Mn$_{3}$FeTe$_{2}$O$_{12}$ [No. 2] | ML-r²SCAN | volume per atom: 11.1 Å3/atom
ordered Hf$_{12}$Zr$_{2}$H$_{9}$ClO [No. 2] | ML-r²SCAN+rVV10 | volume per atom: 13.6 Å3/atom
LaMg [Cmcm] | ML-r²SCAN | volume per atom: 31.6 Å3/atom
Ac$_{24}$V$_{2}$O$_{41}$ [No. 16] | ML-GGA-PBEsol | volume per atom: 17.8 Å3/atom
Ac$_{4}$Hf$_{14}$B$_{4}$N$_{15}$ [No. 123] | ML-r²SCAN | volume per atom: 13.5 Å3/atom
LaZn2Sn2 [Cmcm] | ML-r²SCAN | volume per atom: 23.2 Å3/atom
Y3Pt4As4 [Immm] | ML-r²SCAN | volume per atom: 19.5 Å3/atom
ScMgZr$_{2}$ [No. 63] | ML-r²SCAN | volume per atom: 23.2 Å3/atom
ZrWO$_{5}$ [No. 9] | ML-r²SCAN+rVV10 | volume per atom: 12.8 Å3/atom
Gd$_{8}$Bi$_{2}$O$_{15}$ [No. 164] | ML-r²SCAN | volume per atom: 15.4 Å3/atom
CeNiH [No. 63] | ML-HSE | volume per atom: 14.7 Å3/atom
Hg2Sc(BC4As4)3(CAs)4 [P3m1] | ML-HSE06+D3 | volume per atom: 16.6 Å3/atom
Si8B35P8C5 [C2] | ML-r²SCAN+rVV10 | volume per atom: 9.94 Å3/atom
CdI2 [I-42d] | ML-r²SCAN+rVV10 | volume per atom: 41.5 Å3/atom
Hf6OsRh5 [Cmmm] | ML-r²SCAN | volume per atom: 17.2 Å3/atom
ordered Ta$_{1.5}$Nb$_{0.5}$V$_{3}$Ge [No. 156] | ML-r²SCAN | volume per atom: 15.0 Å3/atom